A fitted model's guesses for known or invented materials (not calculations).

Compound & Symmetry & Theory & Root mean square (RMS) electron velocity on the Fermi surface [×10⁵ m/s] \\
\hline
Ta2Se3S & P-6m2 & ML-r2SCAN+rVV10 & 2.62 \\